Estimates from a network trained on simulations for materials that may not exist.

tetragonal Sc-Ir-Sn compound Sc₂IrSn in P4/mmm by ML-DFT (r2SCAN) -> volume-normalised absorption cross-section of a small spherical particle in water over 400–700 nm 14.4 μm²/μm³
RhMn2 in Immm by ML-DFT (PBEsol) -> net spin moment 0.001 μB/atom
monoclinic calcium hafnium molybdenum oxide (Ca₂HfMoO₆) in P2₁/c by ML-r²SCAN+U -> largest magnetic moment from the spin density integrated over an atomic sphere 1.12 μB
Co2HfIn in Fm-3m by ML-DFT (r2SCAN) -> product of resistivity and mean free path 19.4 ×10⁻¹⁶ Ω m²
GaGeAu2Se5 in R-3m by ML-r²SCAN+rVV10 -> mean ε2 over 800–2500 nm (interband only, no Drude term) 8.8
tetragonal Nb-V-Ru compound Nb₃VRu₄ in P4/mmm by ML-DFT (r2SCAN) -> Young's modulus E 199 GPa
orthorhombic Mn-Pd-Pt compound MnPd₃Pt₂ in Cmmm by ML-DFT (r2SCAN) -> cohesive energy 4.79 eV atom⁻¹
tetragonal cesium gold chloride (Cs₂AuCl₅) in I4mm by ML-r²SCAN+rVV10 shifted to the HSE06 gap -> long-wavelength Δn 0.47
trigonal cobalt manganese tungsten oxide (CoMnWO₆) in P-31c by ML-r²SCAN+U -> electron effective mass along c 4.2 mₑ
orthorhombic Sc₂Sn₂TeS₄ in C222₁, (110) surface by ML-r²SCAN+rVV10 -> mean of the two principal surface stresses (tension positive) 0.26 N/m
AgCuSb2S4 in Pmc21 by ML-r²SCAN+rVV10 and r²SCAN -> largest effective e_31 of a substrate-clamped film 0.47 C/m2
ScTi2TaO6 in P1 by ML-r²SCAN+U -> zone-center wavenumber ν_LO of the highest longitudinal mode 705 cm^-1